Estimates, from a fitted model

For each compound: ML-estimated band gap [eV]; ML-estimated thermal conductivity κ [W/(cm K)]; ML-estimated Debye temperature [kelvin]
Zn0.38Cd0.62O | 2.84 0.067 344
Cu2RbB3O7 | 2.56 0.0376 374
ordered GaSn0.5Si0.5S3 (Fdd2, no. 43) | 2.35 0.0106 248
Rb4MgMo3O12 | 4.26 0.0146 260
Nd0.95Gd0.05O2 | 4.23 0.0290 394
Ga2SnGe0.95Si0.05S6 | 2.18 0.0115 242
Ag2SeH10Br2O14 (P2_1/c, no. 14) | 3.48 0.0070 234
InZnLa3Se7 (P6_3, no. 173) | 2.17 0.0073 221
ReFe2Sr3O9 (P-3m1, no. 164) | 0.75 0.0267 412
Zn1.9Cd0.1SbP3 | 1.44 0.0385 345
Bi2NiSeO7 | 2.75 0.0152 290
Sr(AsO3)2 | 5.09 0.073 492
ZnS0.08Te0.92 | 2.21 0.053 228
CuH12SeO10 | 3.60 0.0184 358
SbCCl6 | 3.71 0.0087 149
S0.2Te0.8 | 0.67 0.0128 153
Rb2SnBr5.6I0.4 | 2.39 0.00489 124
Cs3AgSeS9 | 2.23 0.0052 153
Ba0.5Sr0.5Zn2P2 | 0.84 0.0187 325
CsPbI1.36Br1.64 | 2.16 0.00242 111
Bi2LaBrO4 | 2.22 0.0147 265
Zn0.9H12Ni0.1P3NO13 | 5.78 0.0116 397
RhBr3 | 1.50 0.0196 164
Ba2MoO6Ti | 0.73 0.055 507
Y0.3In1.7O3 | 3.64 0.0485 431
Ba3Sb2Te7 | 0.67 0.0062 161
Cs2SnP2 | 1.69 0.0108 148
Zn0.79Cd0.21S | 3.22 0.054 307
AgBO2 (silver metaborate) (I-42d, no. 122) | 3.20 0.0363 419
PrBaAsO | 1.31 0.0181 247
Hg3PS4Br | 2.58 0.00471 158
Sr2BaO2Br0.1Cl1.9 | 5.29 0.0138 272